Ba2Ni5Sn4 [C2/m] | ML-r2SCAN | reflectance at a wavelength of 633 nm: 48.7 %
Y2Mg6Sc7Ge4As6Pd2 [P-1, #2] | ML-r2SCAN | reflectance at a wavelength of 633 nm: 43.0 %
RhCu2Th [R-3m, #166] | ML-r2SCAN | reflectance at a wavelength of 633 nm: 53.1 %
TcTaP [Pnma, #62] | ML-r2SCAN | reflectance at a wavelength of 633 nm: 55.8 %
Y9Ti3Ga8Cu16 [C2/m] | ML-r2SCAN | reflectance at a wavelength of 633 nm: 56.4 %
Sr2Pt4Cu3Sb [P4mm] | ML-r2SCAN | reflectance at a wavelength of 633 nm: 57.0 %
Mo2Ni12Cu4Fe2Be [P4/m, #83] | ML-r2SCAN | reflectance at a wavelength of 633 nm: 67.2 %
Ir5InMg2Hf [P-3m1, #164] | ML-r2SCAN | reflectance at a wavelength of 633 nm: 51.9 %
CuPtBSe2 [Cmc21] | ML-r2SCAN | reflectance at a wavelength of 633 nm: 40.8 %
Mg6NiCu [Amm2] | ML-r2SCAN | reflectance at a wavelength of 633 nm: 75.4 %
LaV2Si2 [I4/mmm] | ML-r2SCAN | reflectance at a wavelength of 633 nm: 51.8 %
Pd3Ag3GaZnTi4 [Amm2, #38] | ML-r2SCAN | reflectance at a wavelength of 633 nm: 56.3 %
Pd14Au2Te9 [I4/mmm, #139] | ML-r2SCAN | reflectance at a wavelength of 633 nm: 61.5 %
Ba4ZrCu7Bi4Sb4 [P3m1] | ML-r²SCAN+rVV10 | reflectance at a wavelength of 633 nm: 46.6 %
Zn4CuLa5 [P4/mmm, #123] | ML-r2SCAN | reflectance at a wavelength of 633 nm: 58.9 %
AgPdCa6 [Amm2, #38] | ML-r2SCAN | reflectance at a wavelength of 633 nm: 74.9 %
AuZn2Ti9Hf3 [I4cm, #108] | ML-r2SCAN | reflectance at a wavelength of 633 nm: 59.6 %
Al9Zn2Ba [I41/amd, #141] | ML-r2SCAN | reflectance at a wavelength of 633 nm: 79.8 %
Ga10TiY3 [Pmmm, #47] | ML-r2SCAN | reflectance at a wavelength of 633 nm: 59.3 %
SrIr12B6 [R-3m] | ML-r2SCAN | reflectance at a wavelength of 633 nm: 56.0 %
Ti3TlGe [Pm-3m] | ML-r2SCAN | reflectance at a wavelength of 633 nm: 51.7 %
TeNi12In3 [P4/mmm, #123] | ML-r2SCAN | reflectance at a wavelength of 633 nm: 66.4 %
Mo14WNb [P4/mmm, #123] | ML-r2SCAN | reflectance at a wavelength of 633 nm: 60.2 %
Ta5Nb3V6SbAs [Im-3] | ML-r2SCAN | reflectance at a wavelength of 633 nm: 59.2 %